crystal & space group & case & theory & remark & result \\
\hline
Sn$_3$ScU & Pnma & - & ML-r²SCAN & - & ΔE$_f$ -0.43 eV per atom \\
Pt$_2$TlSe$_3$ & P$\bar{3}$m1 & I$_{Se}$ & ML-r2SCAN with HSE06 band edges & further charges may be stable & (0/+1) defect level above the top of the valence band 0.72 eV \\
AuSnAs & C2 & (001) surface & ML-r2SCAN+rVV10 & - & electron work function 4.61 eV \\
zircon-type ZrSiO$_4$(100) with a Bi(0001) overlayer & - & - & ML-r2SCAN+rVV10 with HSE06 band edges & - & φ$_{Bn}$ 1.91 eV \\
Be$_2$Ru$_3$La & P6/mmm & (21$\bar{3}$1) face & ML-r²SCAN & - & electron work function 3.74 eV \\
ZnLi$_2$GeSeS$_3$ & Cm & (010) face & ML-r²SCAN & - & VBM depth below vacuum 6.26 eV \\
Ti8C3N5 & R-3m & neutral N vacancy, N-rich & ML-r²SCAN & - & formation energy E$_f$ 2.82 eV \\
Al0.875Ga0.125Sb/Al0.9375Ga0.0625Sb on InAs(001) & - & - & ML-HSE06+SOC & this method failed a lab check & hole barrier from Al$_{0.875}$Ga$_{0.125}$Sb into Al$_{0.9375}$Ga$_{0.0625}$Sb 0.03 eV \\
KBaCrN3 & Aea2 & - & ML-r²SCAN & - & ΔE$_f$ -0.76 eV per atom \\
In$_8$Cs$_{10}$Te$_{14}$Se$_3$ & C2/m & - & ML-r2SCAN+rVV10 & - & m$_h$ 2.47 m_0 \\
Ga$_3$In$_{12}$Al$_3$Ti$_3$O$_{32}$ & Pc & - & ML-r²SCAN & - & B$_0$ 182 GPa \\
NiMgPr$_2$O$_6$ & P6$_3$mc & - & ML-r²SCAN & without LO-TO splitting & top zone-centre optical mode 711 cm-1 \\
Al$_3$Ti$_2$Si$_2$ & C2/m & - & ML-r²SCAN & - & ΔE$_f$ -0.43 eV per atom \\
Ga$_{0.8125}$Al$_{0.1875}$N/InN heterostructure, strained to GaN (0001) & - & - & ML-HSE06+SOC & this method failed a lab check & electron barrier from Al$_{0.1875}$Ga$_{0.8125}$N into InN -1.55 eV \\
Zr3VFe8 & R3m & (0001) surface & ML-GGA-PBEsol & - & surface energy γ 2.76 J/m2 \\
AlGaAs$_2$(110) with a Ca$_2$N overlayer & - & - & ML-r2SCAN with HSE06 band edges & this method failed a lab check & φ$_{Bn}$ 0.80 eV \\
Al3Sc(111) on B-ended W2B(001) (CuAl2 structure) & - & - & ML-r2SCAN+rVV10 & this method failed a lab check & interfacial work of separation 3.27 J/m2 \\
Si$_{0.6}$Mg$_{0.4}$O$_{1.6}$/4H-SiC insulator-semiconductor interface & - & - & ML-r2SCAN with hybrid band edges & a learned potential made the glass; this method failed a lab check & electron barrier from 4H-SiC into Si$_{0.6}$Mg$_{0.4}$O$_{1.6}$ 2.07 eV \\
Li$_2$S(110)/GeSb$_2$Te$_4$(0001) junction & - & - & ML-r2SCAN+rVV10 & this method failed a lab check & interfacial work of separation 0.29 J/m2 \\
Ta$_2$N(10$\bar{1}$0)/hexagonal MoTe$_2$(0001) junction & - & - & ML-r2SCAN+rVV10 & this method failed a lab check & interfacial work of separation 1.32 J/m2 \\
C$_{20}$H$_{24}$N$_2$ & P$\bar{1}$ & N$_{i}$ & ML-r2SCAN with HSE06 band edges & further charges may be stable & (0/+1) defect level above the top of the valence band 0.77 eV \\
crystalline Ir3Pd on amorphous Al2O3 with 7 O/nm² between them & - & - & ML-r²SCAN & a learned potential made the glass & unrelaxed W$_{sep}$ 1.37 J/m2 \\
monolayer ZrS3 on RuAl(110) & - & - & ML-r2SCAN+rVV10 with HSE06 band edges & this method failed a lab check & φ$_{Bn}$ 0.21 eV \\
Ge in W at 500 K & - & - & ML-r²SCAN & - & free energy of solute segregation to grain boundaries -1.52 eV \\
HgCaAg$_2$F$_6$ & R3 & - & ML-r²SCAN & - & effective mass of electrons 0.56 m_0 \\
TaYSrBaO$_6$ & R3 & - & ML-HSE & - & predicted band gap 5.35 eV \\
Ni$_2$Bi$_2$O$_5$ & C2/c & neutral V$_{Ni}$, Ni-rich regime & ML-r2SCAN+U & - & formation energy E$_f$ 3.10 eV \\
ML TiS$_3$ on a Pb(100) electrode & - & - & ML-r2SCAN+rVV10 with HSE06 band edges & this method failed a lab check & φ$_{Bn}$ 0.20 eV \\
Y$_{0.5}$La$_{0.5}$GaO$_3$/BiGaO$_3$ heterostructure, strained to SrTiO$_3$ (001) & - & - & an ML model of a dielectric-dependent hybrid+SOC & this method failed a lab check & electron barrier from La$_{0.5}$Y$_{0.5}$GaO$_3$ into BiGaO$_3$ -1.59 eV \\
Al2GeSe & I-42d & Ti on Al's site & ML-DD-RSH-CAM & further charges may be stable & (-1/0) defect level above the top of the valence band 1.53 eV \\
Ba$_4$CaCu$_2$S$_9$C & Amm2 & - & ML-r2SCAN+U+rVV10 & - & shear modulus G 20.6 GPa \\
As$_{30}$Te$_{39}$Se$_{31}$ glass (at.%) & - & - & an ML model of a learned potential & - & density ρ 4.95 g/cc \\